Estimated by a model fitted to DFT

Within ML-HSE06, the lithium interstitial adjacent to lanthanum substituting for zirconium (Li(i)–La(Zr)) in ordered Hf0.5Zr0.5O2 in Pc, monoclinic (an ordered alloy) is found to have a binding energy (positive if they attract) (La_Zr(0) + Li_i(+1) → La_Zr–Li_i(+1)) of 0.13 eV. Within ML-predicted HSE06, titanium substituting for silicon adjacent to gallium substituting for zirconium (TiSi–GaZr) in zirconium silicate (ZrSiO4) in I41/amd, tetragonal is found to have a binding energy (positive if they attract) (Ga_Zr(-1) + Ti_Si(0) → Ga_Zr–Ti_Si(-1)) of 0.36 eV. Within surrogate HSE06, indium substituting for zinc adjacent to germanium substituting for zinc (InZn–GeZn) in wurtzite zinc oxide in P63mc, hexagonal is found to have a binding energy (positive if they attract) (between neutral defects) of 0.07 eV. Sc on Al's site next to interstitial Li in theta-Al2O3 in C2/m was studied in ML-predicted HSE06, where its binding energy (positive if they attract) (Fermi level at the valence band's top) equals 0.05 eV. The hydrogen interstitial adjacent to silicon substituting for molybdenum (H(i)–Si(Mo)) in 2H-molybdenum disulfide in P63/mmc, hexagonal was studied in ML-estimated HSE06, where its binding energy (positive if they attract) (Si_Mo(-2) + H_i(+1) → Si_Mo–H_i(-1)) equals 1.93 eV. Within ML-HSE06, the cobalt interstitial adjacent to manganese substituting for gallium (Co(i)–Mn(Ga)) in hexagonal gallium nitride is found to have a binding energy (positive if they attract) (Mn_Ga(0) + Co_i(+1) → Mn_Ga–Co_i(+1)) of 1.23 eV. The chromium interstitial adjacent to the chlorine interstitial (Cr(i)–Cl(i)) in diamond cubic silicon was studied in estimated HSE06, where its binding energy (positive if they attract) (between neutral defects) equals 1.07 eV. Scandium substituting for aluminum adjacent to cadmium substituting for aluminum (ScAl–CdAl) in w-aluminum nitride was studied in estimated HSE06, where its binding energy (positive if they attract) (Fermi level at mid-gap) equals 0.03 eV. Fe on Be's site next to interstitial H in wurtzite BeO in P63mc was studied in ML-HSE06, where its binding energy (positive if they attract) (Fermi level at the conduction band's bottom) equals -0.44 eV. Within ML-estimated HSE06, oxygen substituting for phosphorus adjacent to germanium substituting for indium (OP–GeIn) in zinc-blende indium phosphide is found to have a binding energy (positive if they attract) (Ge_In(+1) + O_P(+1) → Ge_In–O_P(+2)) of -0.14 eV. Within surrogate HSE06, tellurium substituting for nitrogen adjacent to oxygen substituting for nitrogen (TeN–ON) in β-silicon nitride is found to have a binding energy (positive if they attract) (O_N(-1) + Te_N(+1) → O_N–Te_N(0)) of 1.49 eV. The nickel interstitial adjacent to the fluorine interstitial (Ni(i)–F(i)) in 4H-silicon carbide was studied in ML-HSE06, where its binding energy (positive if they attract) (F_i(-1) + Ni_i(+1) → F_i–Ni_i(0)) equals 1.03 eV. The iron interstitial adjacent to calcium substituting for germanium (Fe(i)–Ca(Ge)) in hexagonal germanium dioxide was studied in ML-HSE06, where its binding energy (positive if they attract) (Ca_Ge(0) + Fe_i(+2) → Ca_Ge–Fe_i(+2)) equals 1.62 eV. The nitrogen interstitial adjacent to the beryllium interstitial (N(i)–Be(i)) in cuprous oxide (Cu2O) in Pn-3m, cubic was studied in surrogate HSE06, where its binding energy (positive if they attract) (Be_i(+1) + N_i(0) → Be_i–N_i(+1)) equals 1.99 eV. Within ML-HSE06, nitrogen substituting for oxygen adjacent to carbon substituting for oxygen (NO–CO) in β-gallium oxide is found to have a binding energy (positive if they attract) (Fermi level at the conduction band's bottom) of 0.42 eV. Germanium substituting for tungsten adjacent to chlorine substituting for selenium (GeW–ClSe) in 2H-tungsten diselenide was studied in ML-HSE06, where its binding energy (positive if they attract) (Cl_Se(+1) + Ge_W(-2) → Cl_Se–Ge_W(-1)) equals 1.3 eV. B on Ga's site next to Ca on Ga's site in zinc-blende GaAs in F-43m was studied in ML-estimated HSE06, where its binding energy (positive if they attract) (B_Ga(0) + Ca_Ga(-1) → B_Ga–Ca_Ga(-1)) equals 0.22 eV. Within ML-predicted HSE06, Be on La's site next to Ta on La's site in hexagonal La2O3 in P-3m1 is found to have a binding energy (positive if they attract) (between neutral defects) of 3.89 eV. Within ML-estimated HSE06, Ti on Zr's site next to interstitial Li in monoclinic ZrO2 in P21/c is found to have a binding energy (positive if they attract) (Ti_Zr(+1) + Li_i(+1) → Ti_Zr–Li_i(+2)) of 0.27 eV. Within estimated HSE06, a vacancy on the silicon sublattice adjacent to nitrogen substituting for oxygen (VSi–NO) in quartz (silica) in P3221, trigonal is found to have a binding energy (positive if they attract) (Fermi level at the valence band's top) of 4.84 eV. Yttrium substituting for hafnium adjacent to nickel substituting for silicon (YHf–NiSi) in hafnium silicate (HfSiO4) in I41/amd, tetragonal was studied in estimated HSE06, where its binding energy (positive if they attract) (Fermi level at the conduction band's bottom) equals -0.86 eV. A palladium substitutional adjacent to a germanium substitutional (PdC–GeC) in carbon (C) in Fd-3m, cubic was studied in ML-HSE06, where its binding energy (positive if they attract) (Fermi level at the valence band's top) equals 0.44 eV. Within ML-HSE06, tin substituting for tungsten adjacent to gallium substituting for tungsten (SnW–GaW) in 2H-tungsten disulfide is found to have a binding energy (positive if they attract) (Ga_W(-1) + Sn_W(-2) → Ga_W–Sn_W(-3)) of -0.66 eV. Ti on Hf's site next to interstitial H in HfO2 in Pca21 was studied in estimated HSE06, where its binding energy (positive if they attract) (Fermi level at the conduction band's bottom) equals -0.02 eV. Within estimated HSE06, germanium substituting for tin adjacent to aluminum substituting for tin (GeSn–AlSn) in alpha-tin monoxide is found to have a binding energy (positive if they attract) (Al_Sn(0) + Ge_Sn(0) → Al_Sn–Ge_Sn(0)) of 0 eV. A zinc substitutional adjacent to an arsenic substitutional (ZnGe–AsGe) in diamond-cubic germanium was studied in ML-HSE06, where its binding energy (positive if they attract) (Fermi level at the conduction band's bottom) equals 0.87 eV. Silicon substituting for zinc adjacent to phosphorus substituting for tellurium (SiZn–PTe) in zinc telluride (ZnTe) in F-43m, cubic was studied in surrogate HSE06, where its binding energy (positive if they attract) (Fermi level at the valence band's top) equals 1.03 eV. Within surrogate HSE06, the fluorine interstitial adjacent to cadmium substituting for scandium (F(i)–Cd(Sc)) in cubic scandium oxide in Ia-3, cubic is found to have a binding energy (positive if they attract) (Cd_Sc(-1) + F_i(-1) → Cd_Sc–F_i(-2)) of -0.13 eV. Within ML-predicted HSE06, indium substituting for germanium adjacent to fluorine substituting for silicon (InGe–FSi) in zinc-blende Si0.5Ge0.5 (an ordered alloy) is found to have a binding energy (positive if they attract) (F_Si(-1) + In_Ge(-1) → F_Si–In_Ge(-2)) of 0.83 eV. Within ML-estimated HSE06, scandium substituting for magnesium adjacent to germanium substituting for magnesium (ScMg–GeMg) in periclase (magnesium oxide) is found to have a binding energy (positive if they attract) (Ge_Mg(0) + Sc_Mg(+1) → Ge_Mg–Sc_Mg(+1)) of 0.16 eV. Ga on B's site next to Nb on B's site in h-BN in P63/mmc was studied in estimated HSE06, where its binding energy (positive if they attract) (between neutral defects) equals 0.54 eV. Within surrogate HSE06, Li on Al's site next to Zn on Al's site in zinc-blende AlAs in F-43m is found to have a binding energy (positive if they attract) (Li_Al(0) + Zn_Al(-1) + h⁺ → Li_Al–Zn_Al(0)) of 0.2 eV.